Within ML-HSE06, amorphous Ga15As16S69 (remark: a learned potential made the glass) is found to have an estimated gap without tail states of 2.38 eV.
amorphous silicon-arsenic-tellurium-selenium (29 at.% Si, 21 at.% As, 34 at.% Te and 16 at.% Se) was studied in ML-r2SCAN+D3 (remark: a learned potential made the glass), where its estimated gap without tail states equals 1.47 eV.
amorphous Si12.1La7.7Ti7.7Ta6.1O66.4 was studied in ML-HSE06 (remark: a learned potential made the glass), where its estimated gap with tail states equals 4.71 eV.
amorphous Y58As42 oxynitride with 9% N was studied in ML-r2SCAN (remark: a learned potential made the glass), where its estimated gap with tail states equals 3.43 eV.
Within ML-r2SCAN, amorphous Mg20.3Sc19Si3.9O56.7 (remark: a learned potential made the glass) is found to have an estimated gap with tail states of 3.95 eV.
Within ML-r2SCAN+D3, amorphous germanium-arsenic-selenium (4 at.% Ge, 6 at.% As and 90 at.% Se) (remark: a learned potential made the glass) is found to have an estimated gap without tail states of 1.66 eV.
Within ML-HSE06, amorphous Si22.3Sr8.2Al6.7O62.8 (remark: a learned potential made the glass) is found to have an estimated gap with tail states of 5.50 eV.
amorphous Si29.3Mg6O64.7 was studied in ML-HSE06 (remark: a learned potential made the glass), where its estimated gap with tail states equals 5.73 eV.